Estimates, from a fitted model

For each compound: ML-estimated volume per atom [Å³]; ML-estimated rigidity [GPa]
Sr7In2S6F8: 19.6 34
La1.4Sr0.72Ba0.08Ca0.8Mn2O7: 12.5 73
Ta₂Nd₅O₁₂: 14.2 73
Fe3H12Br2S4O16: 11.3 17
Au₂ICl: 28 4.5
BaO₄PbSi: 16.4 32
SnK₄Se₄: 34 7.3
La₂Li₂Ge₃O₁₀: 12.8 48
CuYH₃SeO₇ (Pnma, no. 62): 11.1 26
RbSi₂AgO₅: 15.7 24
SO (Cmcm, no. 63): 19.3 7.0
Na₂Si₂PdO₆: 12.7 30
Ca10H12S5N2: 15.0 35
MoRb₂Br₆: 32 6.6
Ba₂SiS₂Se₂: 28 18
Sr₃VS₈H₃ (P2₁/m, no. 11): 21 15
In₄SiTe₃: 30 17
H5Fe2P8Se2O6: 16.3 15
RbPAlHO₅: 11.9 42
Sr(BrO3)2: 16.4 16
Fe3Ge9Se2O10: 16.4 30
Sr2Mg2MnHO9: 12.4 38
EuSrOSe₃ (Cmcm, no. 63): 24 23
HoSClO₃: 18.0 19
Sn₅Mn₂Eu₄O₁₈: 12.8 69
ErSbO₃: 16.0 33
InBa₃I₃F₆: 25 14
Au₀.₀₅Ag₀.₉₅N₅H₂O₉: 11.9 7.2
V₂ZrAsBrO₉: 15.9 29
BaCs₂S₂O₈: 17.8 15
Ho₇Ni₀.₄Co₀.₆I₁₂: 36 11
LaAgO₂: 19.3 26